triclinic Ta$_3$V$_3$Si$_6$Bi$_2$Rh$_{10}$ (P1); ML-r2SCAN meta-GGA; bulk modulus: 178 GPa
interface of Ga$_{0.625}$In$_{0.375}$As with Al$_{0.375}$In$_{0.625}$P, strained to GaP (001); ML-HSE06 with spin–orbit coupling (remark: this method failed a lab check); E$_c$(In$_{0.625}$Al$_{0.375}$P) - E$_c$(In$_{0.375}$Ga$_{0.625}$As): 0.2 eV
monoclinic LuZrO$_3$Br (C2/m); ML-DD-r²SCANH with spin-orbit coupling; predicted energy band gap: 6.5 eV
Cd10SiAg2Te6S7 (P21); ML-r2SCAN meta-GGA; bulk modulus: 46 GPa